Within ML-r2SCAN meta-GGA, KNi9 in P63/mmc is found to have a shear modulus of 45.3 GPa.
Within ML-r2SCAN meta-GGA, Ti3Pd4Al8 in Fm-3m is found to have a shear modulus of 75 GPa.